Surrogate-model predictions

monoclinic HfO2, interstitial Cu next to interstitial O
functional: ML-predicted HSE06
stabilization energy of the pair in Cu_i(-1) + O_i(-2) → Cu_i–O_i(-3): 0.13 eV